# Machine-learning estimates for possibly hypothetical materials (not first-principles results)

| Compound | Space group | Case | Method | Remark | Result |
|---|---|---|---|---|---|
| SrO2 | I4/mmm | (110) surface, from the bulk band edges | ML-r2SCAN meta-GGA | - | ionization potential 3.91 eV |
| orthorhombic Rb2Li14Pb3O14 | Immm | N_{O} center | ML-DD-RSH-CAM | further charges may be stable | trap level Et − Ev (0/-1) 3.24 eV |